Estimated by a model fitted to DFT

4H-SiC, Mn-on-Si substitution neighboring a vanadium-on-Si substitution | estimated DFT-HSE06 | E_bind (Mn_Si[0] + vanadium_Si[+1] → (Mn_Si–vanadium_Si)[+1], positive if bound): 0.35 eV